Compound & Space group & System & Method & Remark & Result \\
\hline
Pna21 MgSiN2 (010)/P63mc GaN (11-20) junction & - & - & ML-r2SCAN+rVV10 & this method failed a lab check & work of separation (WoS) 4.42 J/m² \\
Ca3Mn5O8 & P21 & - & ML-r2SCAN+U & - & estimated energy band gap 2.10 eV \\
Fe2Se3S & Pc & - & ML-r2SCAN and r2SCAN+rVV10 & - & static εr 22.6 \\
Cu18Mn3NaSn2 & Pbca & - & ML-r²SCAN & - & E_f 0.01 eV per atom \\
BiGeInS3 & Cmc21 & - & ML-HSE & - & electronic part of the relative permittivity (εel) 11.5 \\
Ba2Nb2O10RbTa & Cmcm & - & ML-r²SCAN & - & estimated energy band gap 2.35 eV \\
Al16Er7Nb & Cm & - & ML-r²SCAN & - & electron-phonon resistivity at 300 K 52 micro-ohm cm \\
Ba2N2O12Si6Sr & P-3 & - & ML-r²SCAN & - & ε∞ (r2SCAN) 2.94 \\
SiC & P3m1 & B on Si's site & an ML model of the study of a defect (r2SCAN, against HSE06's band edges) & further charges may be stable & formation energy of the defect with the Fermi level at mid-gap, under growth conditions that favour it 1.54 eV \\
CeSnRh2F14 & P1 & - & ML-r²SCAN & - & ε∞ (r2SCAN) 3.57 \\
Pd & Fm-3m & In at infinite dilution & ML-r²SCAN & - & enthalpy of solution from the pure element -2.00 eV \\
amorphous Sb48Al42Sr10 oxynitride with 9% N & - & - & an ML model of a learned potential & - & density 4.24 g cm⁻³ \\